Read every value below as a machine-learned estimate of what the stated method would give, not as a calculation or measurement. Some random noise has been added.

In the ML-predicted HSE06 description of the dopant-decorated vacancy S2As2V in Ge, the total association energy (energy released when the vacancy and all dopants come together, all species neutral) is 7.6 eV.
ML-predicted r2SCAN predicts the interface segregation energy (lowest-energy interface site minus semiconductor bulk site) for the Au interstitial placed at the AuSn-on-Si(110) interface (remark: an idealized interface) to be -2.4 eV.
The predicted best-site segregation energy for the TiSi2/Ge(110) heterointerface hosting an interstitial Zr atom (remark: an idealized interface), using ML-predicted r2SCAN, is -3.5 eV.
If you need the defect-pair binding energy (all species neutral, positive for attraction) for the V_Zn defect and the Nb-on-In substitution in adjacent positions in the crystalline InGaZnO4, with Ga and Zn ordered in rows lattice, ML-predicted HSE06 gives about 4.04 eV.
The table lists the ML-predicted r2SCAN work of separation (relaxed separated slabs minus the joined interface, per unit area, with the impurity on its preferred side) for the In(101)/LiF(001) (rock salt structure) junction incorporating 12.7 H atoms per square nanometre (remark: not checked against measurements) as 0.0 J/m2.
Within the ML-predicted r2SCAN approximation, the impurity-modified work of separation for W(110) on rock salt-type TaN(001) with 4.2 atoms of S per square nanometre where the two meet (remark: not checked against measurements) takes the value 1.63 J/m2.
With exchange and correlation described by ML-predicted HSE06, the pair binding energy (energy of the isolated neutral defects minus that of the neutral pair) for substitutional Br on the F site and the Ag interstitial on neighbouring sites in fluorite CaF2 is about -0.2 eV.
In ML-predicted r2SCAN, the interfacial work of separation associated with Bi(0001) on Mo-ended SrMoO3(001) (cubic perovskite structure) with Si at an areal density of 6.4 nm^-2 between them (remark: not checked against measurements) is about 0.6 J/m².
